Machine-learning estimates, not calculations

Calculations on the Ag_Ga–V_O complex in IGZO (P2/m) (alloy in an ordered configuration) with estimated HSE06 hybrid DFT yield a binding energy of the complex for Ag_Ga^{×} + V_O^{••} → (Ag_Ga-V_O)^{••} (positive = bound) of 0.74 eV.